Rough figures, taken from calculations and perturbed at random

approximate HSE06 predicts that O-site N adjacent to Si-site Sn in quartz (SiO₂) (P3₂21, #154) (remark: the host may rearrange around N_O–Sn_Si(+2)) has a (+1/+2) level relative to the valence band maximum of 1.02 eV.
approximate HSE06 predicts that an As substitutional adjacent to a native Si interstitial in c-Si has a (+1/+3) level relative to the valence band maximum of -0.48 eV.
approximate HSE06 predicts that Hf-site Ti adjacent to a native O interstitial in m-HfO₂ has a (+1/+2) level relative to the valence band maximum of 1.05 eV.